All results below come from a machine-learned surrogate that estimates what the named method would give; none is a calculation or measurement. Some random noise has been added.

Note that the ML-predicted r²SCAN+rVV10 relaxed work of separation (cost per unit area of detaching the film, with the impurity on the more favourable face) for the Pd(111)/TiN(110) interface after the addition of hydrogen at a coverage of 0.15 ML (remark: this method has passed no lab check, and failed one on pairs that react) is 3.2 J m⁻².
For a system consisting of Li2SiO3(100) coated with Tl(0001), with boron impurities at 3.0e14 cm⁻² at the boundary (remark: this method failed a lab check: a work of adhesion's change between two substrates), the ML-predicted r²SCAN+rVV10 relaxed work of separation (impurity left on the energetically preferred surface) is about 0.3 J m⁻².
ML-predicted DFT (r2SCAN) predicts the work of separation for the interface between Nb(110) and B-ended Ta2B(001) containing fluorine at 0.56 monolayer coverage (remark: not checked against measurements) to be 0.8 J m⁻².
The work of separation (relaxed, with the impurity staying on whichever surface gives the lower energy) that ML-predicted r²SCAN+rVV10 assigns to ZnF2(100) covered first with carbon at a coverage of 0.80 ML and then with Ti(0001) (remark: this method has passed no lab check, and failed one on pairs that react) is 2.2 J m⁻².
Question: For an overlayer of TiN(001) on Ta-ended Ta2AlC(0001) with chromium at an areal density of 10.2 nm^-2 at the buried interface (remark: not checked against measurements), what is the relaxed work of separation in ML-predicted DFT (r2SCAN)? Answer: about 3.10 J m⁻².
The ML-predicted DFT (r2SCAN) data give the work of separation for Pt-ended PtCoO2(0001) coated with Ni(111), with boron at 2/3 monolayer coverage at the boundary (remark: not checked against measurements) as about 4.6 J m⁻².
The ML-predicted r²SCAN+rVV10 interfacial work of separation (both surfaces relaxed, impurity retained by the one that binds it more strongly) for a layer of Be(0001) on a substrate of Mo-ended MoB2(0001) with silicon at a dose of 4.8e14 cm^-2 sandwiched between them (remark: this method has passed no lab check, and failed one on pairs that react) is 2.0 J m⁻².
Density functional theory with ML-predicted r²SCAN+rVV10 puts the impurity-modified work of separation for a layer of Pd(001) on a substrate of Y2SiO5(-111) with 11.9 atoms of oxygen per square nanometre sandwiched between them (remark: this method failed a lab check: a work of adhesion's change between two substrates) at 0.78 J m⁻².
Estimated relaxed interfacial work of separation for the Cr(110)/YSi(111) interface with an amount of carbon equivalent to 1/2 ML (remark: not checked against measurements) (ML-predicted DFT (r2SCAN)): 2.64 J m⁻².
If ML-predicted r²SCAN+rVV10 is used for the TiN(001)/Hf-ended SrHfO3(101) interface with 0.38 ML of phosphorus (remark: this method failed a lab check: a work of adhesion's change between two substrates), the resulting interfacial work of separation is about 0.9 J m⁻².
